Predictions of a model fitted to DFT for materials that may not exist (not calculations)

ML-r2SCAN+rVV10 run on ZnInGaTeS3 (No. 1) finished: conduction-band effective mass = 0.23 m_e
ML-r2SCAN+U run on MgNiCeO(PO4)2 (No. 62) finished: conduction-band effective mass = 30 m_e